# Values estimated by a neural network for materials that may not exist (not first-principles results)

ZrNb2Sb12Ru15 (R-3m); ML-r2SCAN; largest spin moment within a sphere 0.51 μB
Ba$_4$MnSb$_3$S$_{12}$ (Im-3m); ML-r2SCAN+U; largest spin moment within a sphere 4.09 μB
CsYMnSe3 (Cmcm); ML-r2SCAN+rVV10; largest spin moment within a sphere 4.12 μB
ruthenium zirconium manganese antimonide (Ru$_3$Zr$_3$MnSb$_2$) (P-62m); ML-r2SCAN; largest spin moment within a sphere 3.37 μB
ZrBeAl4Ni4O13 (P-1); ML-r2SCAN+U; largest spin moment within a sphere 1.68 μB
potassium lithium chromium chloride (K$_2$LiCrCl$_6$) (P6$_3$/mmc); ML-r2SCAN+U+rVV10; largest spin moment within a sphere 2.70 μB
Y$_4$Ru$_3$Pd intermetallic (P4/mmm); ML-r2SCAN; largest spin moment within a sphere 0.40 μB
YLu$_2$Mn$_3$Ru$_3$Se$_6$ (Cmmm); ML-r2SCAN; largest spin moment within a sphere 3.96 μB